Properties predicted by machine learning:

When ScPS3 (space group Pnma, No. 62) is calculated with ML-hybrid DFT (HSE06), the electronic polarisability is 17.0 Å³ per formula unit.
We ran ML-DFT (r2SCAN) on AgBiO(SO4) (space group C2/c, No. 15) and found that its distance to the next valence band is 0.188 eV.